Machine-learning estimates for possibly hypothetical materials:

Compound & Space group & Theory & Magnetization M [μB/atom] \\
\hline
tetragonal MgIrRu$_{2}$ & P4$_{2}$/mnm, #136 & ML-HSE & 0.00 \\
La8Sn5Te & I-4 & ML-GGA-PBEsol & 0.00 \\